These calculated values have been blurred a little, so none is exact.

We consider HfMo2 on AlGaAs2(110) (remark: this method failed its lab check), for which the approximate r2SCAN with HSE06 band edges n-type SBH is 0.48 eV.
According to approximate r2SCAN meta-GGA, the E_mig for 3D diffusion for rhodium-vacancy-assisted migration of rhodium-site germanium in fcc metallic rhodium (Fm-3m, #225) equals about 1.39 eV.
Next is a pair made of sulfur replacing nitrogen and a native nitrogen interstitial in wurtzite gallium(III) nitride (P63mc, #186) (remark: S_N–N_i(+4) has rearranged away from the named sites; S_N–N_i(+4) may not be converged), where approximate HSE06 hybrid DFT puts the metastable (4+/3+) charge transition level below the CBM at about 2.72 eV.
The approximate HSE06 hybrid DFT prediction for the (0/-) charge transition level above the VBM of a pair made of carbon replacing silicon and a vacant silicon site in beta-trisilicon tetranitride (remark: the host may rearrange around C_Si–v_Si(-1); C_Si–v_Si can rearrange into a lower defect) is about 1.8 eV.
[approximate r2SCAN meta-GGA] The segregation energy from bulk Si0.5Ge0.5 for the Si0.5Ge0.5/Ge(001) heterojunction with an interfacial Ge or Si atom replaced by Sn (1.55×10¹⁴ atoms/cm²) (remark: the alloy is an ordered stand-in) is about -0.05 eV.
Question: For monolayer WS2 stacked on monolayer SnSb2Te4, what is the CBO (WS2 relative to SnSb2Te4) in approximate r2SCAN+rVV10 with HSE06 band edges? Answer: about -0.17 eV.
Using approximate r2SCAN meta-GGA, we find that the segregation energy from bulk Si for Ga in place of Ge or Si at the interface of Si0.5Ge0.5 on Si(111) (1.95×10¹⁴ per cm²) (remark: the alloy is an ordered stand-in) is -0.26 eV.
Method: approximate r2SCAN meta-GGA; property: minimum segregation energy; structure: Hf solute in Au at 850 K; value: about -0.21 eV.
The segregation energy from bulk GaAs for scandium substituted for gallium or indium at the interface between In0.5Ga0.5P and the GaAs(001) substrate (1.56×10¹⁴ atoms/cm²), according to approximate HSE06 hybrid DFT, is about -0.35 eV.
Density functional theory with approximate r2SCAN with HSE06 band edges puts the p-type SBH for crystalline MoZrC2/amorphous ZrO2, with 4.5 interfacial O atoms per nm² (remark: a learned potential made the glass; doubtful) at about 4.0 eV.
Using approximate HSE06 hybrid DFT, we find that the complex binding energy (positive if bound) for Mg_Ga (q = -1) + Vac_Ga (q = +1) → (Mg_Ga-Vac_Ga) (q = 0) for Mg on Ga's site next to a vacancy of Ga in wurtzite GaN (P63mc) (remark: the host may rearrange around Mg_Ga–v_Ga(0); Mg_Ga–v_Ga can rearrange into a lower defect) is about 0.8 eV.
Based on approximate r2SCAN meta-GGA, the VBO (AlN relative to GaN) for the interface of AlN on GaN(0001) is estimated at -0.5 eV.
The short answer is that the approximate HSE06 hybrid DFT E_mig for 3D diffusion for Ni migration by the interstitial mechanism in Y2O3 (Ia-3, bixbyite, charge +2, unpaired electrons: 2) is about 1.33 eV.
For reference, the approximate HSE06 hybrid DFT E_mig for 3D diffusion for interstitial zirconium (Zr_i) diffusion in zinc-blende ZnSe (F-43m, #216, +2 charge state, unpaired electrons: 2) (remark: The search reached its limit of time before it had tried every likely hop, so a lower path is likelier than usual; If the spin changes on the way, to 0 unpaired electrons, the barrier in r2SCAN could be as low as 0.74 eV; If the spin changes on the way, to 0 unpaired electrons, the barrier in HSE06 could be as low as 0.90 eV) is 1.6 eV.
We report the approximate HSE06 hybrid DFT (+/0) charge transition level below the CBM for a pair made of fluorine replacing oxygen and nitrogen replacing oxygen in cassiterite (stannic oxide) as 1.2 eV.
For the segregation energy from bulk Ge for a substitutional S impurity (Ge or Si site) at the Ge-on-Si(110) interface (0.8×10¹⁴ atoms/cm²), the approximate r2SCAN meta-GGA value is 0.05 eV.
